Estimates from a network trained on simulations (not simulated directly):

formula; theory; remark; formation energy [eV/atom]
amorphous Ge46In54; ML-r²SCAN+D3; a learned potential made the glass; -0.43